Every entry in this file is a machine-learned estimate of what the listed functional would return, not a calculated or measured result. Some random noise has been added.

Applied to the complex formed by vanadium replacing silicon and interstitial hydrogen in β-trisilicon tetranitride, ML-DFT-HSE06 gives the binding energy (positive if they attract) (between neutral defects) as about 1.5 eV.
For a defect pair of Ti on the Mo site and Na in an interstitial position in 2H-MoS$_{2}$, the binding energy (neutral defects, positive means attraction) expected from ML-DFT-HSE06 is 1.24 eV.
Based on ML-DFT-HSE06, the Eb (neutral pair from neutral constituents, positive = bound) for a defect pair of Au at an interstitial site and a Fe-on-Ga substitution in CuAu-type InGaAs2 (long-range-ordered alloy) is estimated at 1.1 eV.
Applied to the Sr–C complex (Sr_Zn–C_Zn) in zincblende zinc monoselenide (F-43m), ML-DFT-HSE06 gives the binding energy (positive if they attract) (between neutral defects) as 0.8 eV.
ML-DFT-HSE06 predicts the binding energy (energy cost of separating the pair) for neutral defects for Zn on Mo's site next to Zn on Mo's site in 2H-MoS2 (P63/mmc) to be about 0.3 eV.
The ML-DFT-HSE06 binding energy E_b for neutral defects (positive = bound) for the W_i-Ga_In associate in ZB indium phosphide is -0.1 eV.
Q: What is the ML-DFT-HSE06 E$_{bind}$ for neutral pair from neutral constituents (positive if bound) for a nearest-neighbor O$_{i}$–Cu$_{i}$ pair in hafnon (HfSiO$_{4}$)? A: 2.8 eV.
Entry for a vacancy–fluorine defect pair (Va_B–F_i) in h-BN (P63/mmc): ML-DFT-HSE06 Eb (positive = bound) for neutral defects = 3.3 eV.
